According to ML-r2SCAN+rVV10, tetragonal Mo$_5$Si$_3$ (101) on tetragonal TaAs (001) has a contact potential of 0.2 eV.
According to ML-r2SCAN+rVV10, cubic SrHg (111) on hexagonal Ti$_2$AlC (0001) has a contact potential of -1.5 eV.
At the ML-r2SCAN+rVV10 level, fcc Al (110) on hexagonal WC (10$\bar{1}$0) shows a contact potential of -1.3 eV.
According to ML-r2SCAN+rVV10, orthorhombic Pd$_3$B (001) on fcc Au (111) has a contact potential of -0.2 eV.
At the ML-r2SCAN+rVV10 level, trigonal Ta$_2$C (0001) on 1T-PdTe$_2$ (0001) shows a contact potential of 0.2 eV.
At the ML-r2SCAN+rVV10 level, I4/mmm In(110) on P63/mmc Ti2AlN(0001) shows a contact potential of -0.8 eV.
At the ML-r2SCAN+rVV10 level, cubic NdSe (100) on tetragonal Fe$_2$B (001) shows a contact potential of -2.9 eV.
According to ML-r2SCAN+rVV10, cubic RuAl (100) on hexagonal MoN (11$\bar{2}$0) has a contact potential of 0.3 eV.
At the ML-r2SCAN+rVV10 level, monoclinic MoO$_2$ (010) on hexagonal YGa$_2$ (0001) shows a contact potential of 2.8 eV.
At the ML-r2SCAN+rVV10 level, cubic YPd$_3$ (110) on cubic MgPd (110) shows a contact potential of 0.3 eV.
At the ML-r2SCAN+rVV10 level, tetragonal Sn (100) on α-Pt$_2$Si (101), coincidence cell 3 shows a contact potential of -0.9 eV.
According to ML-r2SCAN+rVV10, Pm-3m YbPd(110) on Pm-3m HoMg(110) has a contact potential of -0.5 eV.
According to ML-r2SCAN+rVV10, Fd-3m NdPt2(100) on Pm-3m Ti3AlC(100) has a contact potential of -0.2 eV.
At the ML-r2SCAN+rVV10 level, orthorhombic Pd$_3$B (001) on D022 NbGa$_3$ (001) shows a contact potential of 0.6 eV.
At the ML-r2SCAN+rVV10 level, hexagonal Ta$_4$AlC$_3$ (0001) on hexagonal Re (0001) shows a contact potential of -0.1 eV.
According to ML-r2SCAN+rVV10, bcc Mo (100) on tetragonal FePt (101) has a contact potential of -0.9 eV.
At the ML-r2SCAN+rVV10 level, Pnma PtSi(100) on Pm-3m YMg(100) shows a contact potential of 2.2 eV.
At the ML-r2SCAN+rVV10 level, P42/nmc Nb4O5(100) on Pm-3m ZrRu(110) shows a contact potential of 0.0 eV.
According to ML-r2SCAN+rVV10, tetragonal MoSi$_2$ (001) on hexagonal Pm (0001) has a contact potential of 1.3 eV.
At the ML-r2SCAN+rVV10 level, α2-Ti$_3$Al (10$\bar{1}$0) on hcp Os (0001) shows a contact potential of -1.8 eV.
At the ML-r2SCAN+rVV10 level, hexagonal Pm (0001) on cubic TaN (100) shows a contact potential of 0.3 eV.
According to ML-r2SCAN+rVV10, cubic TiC (100) on γ′-Cu$_3$Al (001) has a contact potential of -0.1 eV.
According to ML-r2SCAN+rVV10, P4/mmm Ba2Nb5O9(001) on P63/mmc Co(10-10) has a contact potential of -1.9 eV.
According to ML-r2SCAN+rVV10, hexagonal Mo$_2$GaC (10$\bar{1}$0) on tetragonal CuAu (101) has a contact potential of -0.8 eV.